Approximate values from a learned model for real and hypothetical materials:

When glassy Te48Se34Ge18 is calculated with ML-HSE06 (remark: a learned potential made the glass), the predicted electronic gap not counting tail states is 1.60 eV.